Values estimated by a neural network for possibly hypothetical materials (not first-principles results):

With ML-r2SCAN on a learned potential's paths, we obtain for Re vacancy hopping in ReW in Fd-3m, No. 227 (path: the easiest) an activation barrier for hopping of 2.00 eV.